Compound; Functional; Remark; Density (d) [g/cc]
amorphous Si49Te7S44; ML-r2SCAN+rVV10; a learned potential made the glass; 2.35
a-(Ta2O5)0.281(HfO2)0.519(Al2O3)0.2; ML-r2SCAN+rVV10; a learned potential made the glass; 7.44
amorphous Ga8Te92; ML-r2SCAN+rVV10; a learned potential made the glass; 5.65
a-(PbO)0.83(Ta2O5)0.17; ML-r2SCAN+rVV10; a learned potential made the glass; 8.25
a-Si0.56Ca0.3Al0.08Hf0.06O0.865N0.53; ML-r2SCAN+rVV10; a learned potential made the glass; 3.29
amorphous Ge48Sb21S31; ML-r2SCAN+rVV10; a learned potential made the glass; 4.61
amorphous Se53Zn47 oxide; ML-r2SCAN+rVV10; a learned potential made the glass; 4.67
amorphous In77Si15Zr8 oxide; ML-r2SCAN+rVV10; a learned potential made the glass; 6.11
a-Si0.8B0.2O0.724N0.784; ML-r2SCAN+rVV10; a learned potential made the glass; 2.58
amorphous Cu69Ni31; ML-r2SCAN meta-GGA; a learned potential made the glass; 8.97
a-Ta3Sb71Te23S3; ML-r2SCAN+rVV10; a learned potential made the glass; 6.08
amorphous Mo74Ti14Y12; ML-r2SCAN meta-GGA; a learned potential made the glass; 8.27